The (01-12) surface plane of Sc2K3I9 in R-3c, rhombohedral (from the bulk band edges) was studied in ML-r²SCAN+rVV10, where its ionization potential (IP) equals 6.2 eV.